Formula, Symmetry, Method, Result
NaZnNpO3, Cmcm, ML-r2SCAN+rVV10, average electron effective mass 0.42 m_0
InAl2N3, Cmc2_1, ML-r2SCAN+rVV10, r2SCAN-BTE orientationally averaged lattice thermal conductivity at room temperature in the isotopically pure limit 64 W/m-K